Within ML-DFT (r2SCAN), the (001) surface of Mg6ZnSn2Au3 [Amm2] is found to have a surface energy per unit area of 0.68 J m-2.
lithium terbium neptunium telluride (Li₃Tb₂NpTe₆) [C2/m, no. 12] was studied in ML-r2SCAN+rVV10, where its formation enthalpy equals -1.47 eV/atom.
Y(0001) on ZrO2(001) (baddeleyite structure) was studied in ML-r2SCAN+rVV10 with HSE06 band edges, where its E_c − E_F at the interface equals 0.74 eV.
Within ML-DFT (r2SCAN), a (111) slab of lithium silver oxide (Li₂Ag₄O₃) [C2/m, no. 12] is found to have a surface energy per unit area of 0.64 J m-2.
the junction between Al₀.₅₆₂₅Ga₀.₄₃₇₅As₀.₈₁₂₅P₀.₁₈₇₅ and Ga₀.₈₇₅In₀.₁₂₅Sb on a (001) GaAs substrate was studied in ML-HSE06 with spin–orbit coupling (remark: this method failed a lab check), where its ΔE_c (In₀.₁₂₅Ga₀.₈₇₅Sb relative to Al₀.₅₆₂₅Ga₀.₄₃₇₅As₀.₈₁₂₅P₀.₁₈₇₅) equals -0.13 eV.
Within ML-r2SCAN+rVV10, amorphous Ge₂₆Sb₂₃Se₅₁ (at.%) (remark: a learned potential made the glass) is found to have a mass density (ρ) of 5.00 g/cm3.
amorphous Si87Zr13 oxynitride with 42% N was studied in ML-r2SCAN+rVV10 (remark: a learned potential made the glass), where its mass density (ρ) equals 3.04 g/cm3.
Within ML-r2SCAN+U, MgV2O4 [C2/c] (at 300 K) is found to have a lattice contribution to thermal conductivity in the isotopically pure limit of 21.9 W/(m·K).